Predictions of a model fitted to DFT:

At the ML-HSE level, monoclinic C13H18N4O3S (Pc) shows a predicted bandgap energy of 4.0 eV.